Machine-learning estimates, not calculations

Formula & Space group & System & Functional & Remark & Result \\
\hline
hafnium dioxide (HfO₂) & Pca2₁, no. 29 & scandium atom occupying a hafnium lattice site paired with a tantalum atom occupying a hafnium lattice site & ML-HSE06 & - & association energy for (Sc_Hf–Ta_Hf)[6−] from Sc_Hf[−] + Ta_Hf[5−] (positive = bound) -0.54 eV \\
monoclinic gallia & - & lutetium atom occupying a gallium lattice site paired with a molybdenum atom occupying a gallium lattice site & estimated HSE06 & - & association energy for (Lu_Ga–Mo_Ga)[3+] from Lu_Ga[0] + Mo_Ga[3+] (positive = bound) 0 eV \\
monoclinic zirconium oxide & - & silicon atom occupying a zirconium lattice site paired with interstitial hydrogen & ML-estimated HSE06 & - & association energy for (Si_Zr–Hᵢ)[+] from Si_Zr[0] + Hᵢ[+] (positive = bound) 0.7 eV \\
alpha-aluminium oxide & R3̄c, no. 167 & beryllium atom occupying an aluminum lattice site paired with a rhenium atom occupying an aluminum lattice site & ML-predicted HSE06 & - & association energy for (Be_Al–Re_Al)[3−] from Be_Al[−] + Re_Al[2−] (positive = bound) -0.57 eV \\
cubic boron nitride & - & carbon atom occupying a boron lattice site paired with a tantalum atom occupying a boron lattice site & ML-estimated HSE06 & - & association energy for neutral defects (positive = bound) 1.82 eV \\
GeO2 & P3121 & Mn migration by the interstitial mechanism, α-quartz, charge +1 & ML-predicted r2SCAN & - & migration barrier 0.3 eV \\
2H-tungsten(IV) selenide & - & cadmium atom occupying a tungsten lattice site paired with interstitial lithium & surrogate HSE06 & shallow levels aren't counted & charge-state transition level (+/0) referenced to the VBM 0.02 eV \\
germanium-I & - & antimony at a substitutional site paired with interstitial chromium & ML-HSE06 & - & association energy for Fermi level in the middle of the gap (positive = bound) -0.18 eV \\
4H-SiC & P63mc & P on Si's site next to interstitial Na & ML-HSE06 & - & association energy for neutral defects (positive = bound) 0.29 eV \\
indium gallium zinc oxide (InGaZnO₄) & P2/m, no. 10 & arsenic atom occupying an oxygen lattice site paired with a beryllium atom occupying a gallium lattice site, an ordered alloy & estimated HSE06 & - & association energy for (As_O–Be_Ga)[0] from As_O[+] + Be_Ga[−] (positive = bound) 1.2 eV \\
hexagonal lanthanum(III) oxide & P3̄m1, no. 164 & sulfur atom occupying an oxygen lattice site paired with a vacancy on the oxygen sublattice & ML-estimated HSE06 & shallow levels aren't counted & charge-state transition level (2+/+) referenced to the VBM 4.03 eV \\
ordered Hf₀.₅Zr₀.₅O₂ & Pc, no. 7 & aluminum atom occupying a zirconium lattice site paired with a lithium atom occupying a hafnium lattice site, an ordered alloy & surrogate HSE06 & - & association energy for Fermi level at the host's own trapped hole's level (positive = bound) 0.85 eV \\